Machine-learning estimates, not calculations

surrogate DFT-HSE06 predicts that a substitutional As atom next to interstitial Cu in Ge (remark: shallow levels aren't counted) has a (+2/0) CTL above the VBM of 0.55 eV.
surrogate DFT-HSE06 gives Ba on Zr's site next to Mn on Zr's site in HfZrO4 in Pc (an ordered alloy) (remark: shallow levels aren't counted) a (+1/0) CTL below the CBM of 4.61 eV.
ML-DFT-HSE06 gives a substitutional Fe impurity at the Al site next to interstitial Cu in sapphire (Al2O3) an association energy (positive means attraction) for (Fe_{Al}-Cu_{i})^{•} from Fe_{Al}^{×} + Cu_{i}^{•} of 0.54 eV.
ML-DFT-HSE06 predicts that a substitutional Ba impurity at the Zr site next to a substitutional F impurity at the O site in baddeleyite (ZrO2) has an association energy (positive means attraction) for Fermi level at the conduction band minimum of 0.77 eV.
ML-estimated DFT-HSE06 predicts that Cr on C's site next to interstitial Cu in 4H-SiC in P63mc has an association energy (positive means attraction) for Fermi level at the valence band maximum of -0.29 eV.
estimated DFT-r2SCAN gives diffusion of O-site N via O vacancies in monoclinic HfO2 (q=+1) a migration barrier of 2.26 eV.
ML-predicted DFT-r2SCAN gives diffusion of C-site H via C vacancies in rocksalt TiC a migration barrier of 2.45 eV.
ML-estimated DFT-HSE06 gives K on Ga's site next to Y on Ga's site in wurtzite GaN in P63mc an association energy (positive means attraction) for (K_{Ga}-Y_{Ga})^{••} from K_{Ga}^{••} + Y_{Ga}^{×} of 0.11 eV.
ML-predicted DFT-HSE06 gives a substitutional C impurity at the W site next to interstitial vanadium in tungstenite (WS2) in P63/mmc an association energy (positive means attraction) for neutral defects of 3.3 eV.
ML-predicted DFT-HSE06 gives P on Si's site next to interstitial Cr in diamond cubic Si in Fd-3m (remark: shallow levels aren't counted) a (+1/0) CTL above the VBM of 1.11 eV.
ML-estimated DFT-HSE06 gives a substitutional Se impurity at the F site next to a substitutional Si impurity at the Ca site in cubic CaF2 an association energy (positive means attraction) for (Se_{F}-Si_{Ca})^{••} from Se_{F}^{×} + Si_{Ca}^{••} of 1.64 eV.
ML-predicted DFT-HSE06 predicts that a substitutional Cl impurity at the O site next to a substitutional Li impurity at the Ga site in monoclinic Ga2O3 (remark: shallow levels aren't counted) has a (0/-1) CTL above the VBM of 1.33 eV.
ML-DFT-r2SCAN gives I hopping between interstitial positions in bulk 2H-WSe2 (q=+1) a migration barrier of 0.98 eV.
estimated DFT-HSE06 gives a substitutional S impurity at the O site next to a substitutional Ta impurity at the Be site in wurtzite BeO (remark: shallow levels aren't counted) a (-1/-2) CTL above the VBM of 8.57 eV.
estimated DFT-HSE06 gives a substitutional Br impurity at the O site next to a substitutional Ga impurity at the Si site in low quartz (SiO2) an association energy (positive means attraction) for Fermi level at the valence band maximum of 1.42 eV.
ML-estimated DFT-HSE06 predicts that a substitutional Li impurity at the Al site next to interstitial Be in Al1 N1 (remark: shallow levels aren't counted) has a (+1/0) CTL above the VBM of 0.72 eV.